Surrogate-model predictions

At the ML-r²SCAN+rVV10 level, P63/mcm Hf5Si3(10-10) on a Fm-3m Ir(100) substrate shows a work of separation of 6.4 J/m2.